Estimates, from a fitted model

# ML-estimated band gap [eV]; ML-estimated average atomic volume [Å³]; ML-estimated Debye temperature [K]; ML-estimated melting point [K]; ML-estimated bulk modulus [gigapascals]
Rb10MnCd6Br15Cl9 | 3.7 32.3 150 758 20
C2Gd4O7S3 [No. 141] | 3.5 14.69 330 1603 100
LiZn2AlO4 | 4.8 11.09 510 1910 120
Ge3K2MgSe8 | 2.2 28.4 180 844 20
Al0.77In0.23As0.5Sb0.5 | 1.5 26.7 300 1264 63
C2GeZn | 2.4 13.77 440 1295 100
HgNa4P2Se6 | 2.4 25.4 170 818 24
Ag2Al2Bi2Cl8O3 | 2.9 23.4 170 650 24
Ag7CrITe5 | 0.46 25.6 140 1006 45
Li2Zn0.97Ag0.03Ge | 1.1 14.58 380 1025 51
Bi2CdSe4 | 0.63 27.9 170 1040 46
Bi0.73Sb1.27Te2S | 0.33 30.1 180 892 42
Cs5Ga3NbPSe8 | 1.9 33.6 150 1101 18
Sb1.98Ni0.02S3 | 1.7 24.3 210 821 27
La1.96Tb0.04Ge2Se7 | 1.6 27.1 210 1229 42
NaSmZr0.6Ti0.4O4 [No. 129] | 4.2 13.61 450 1894 110